# ML estimates for known or invented materials

scandium copper oxide ScCuO4 in I4/mmm, #139, (116) surface plane by ML-DFT (r2SCAN) → surface formation energy 0.7 J m⁻²
Zr2Sc2Si5Ag3Ge3 in F222, #22 by ML-DFT (r2SCAN) → E_form -0.4 eV/atom
Zr3AlIn2 intermetallic in P63/mmc, #194 by ML-DFT (r2SCAN) → intrinsic resistivity at 300 K 37 μΩ cm
cesium yttrium silver telluride CsY2Ag3Te5 in Cmcm, #63, V_Cs defect, at the allowed chemical potentials that minimize its formation energy by ML-r2SCAN+rVV10 with HSE06 band edges (remark: further charges may be stable) → energy of defect formation with the Fermi level at the gap centre -0.1 eV
Ru2Si/AlGaAs2(001) stack by ML-DFT (r2SCAN) → areal energy density of the interface 1.1 J m⁻²
yttrium hafnium nitride Y3HfN4 in Pm-3m, #221 by ML-DFT (r2SCAN) → intrinsic resistivity at 300 K 17 μΩ cm
Y3Sc6Mn6Co7Ru14 in P-62m by ML-DFT (r2SCAN) → E_form -0.2 eV/atom
nickel manganese rhodium oxide Ni8MnRh15O32 in P1, #1, Mn and Rh on each other's sites, charge: 0 by ML-r2SCAN+U → energy required to interchange two atoms on nearby lattice sites 0.1 eV
Bi in R-3m, #166, dilute Sn solute by ML-r2SCAN+rVV10 → impurity solution energy relative to its pure element 0.2 eV
Sn in Al at 700 K by ML-DFT (r2SCAN) → ΔG_seg (bulk → GB) -0.7 eV
In0.3125Ga0.6875As0.3125Sb0.6875/Ga0.875Al0.125Sb heterostructure on a (001) AlAs substrate by ML-HSE06 + SOC (remark: this method failed a lab check) → band offset VBM(In0.3125Ga0.6875As0.3125Sb0.6875) − VBM(Al0.125Ga0.875Sb) -0.1 eV
Al2TeO6 in Pnnm by ML-DFT (r2SCAN) → high-frequency dielectric constant 3.4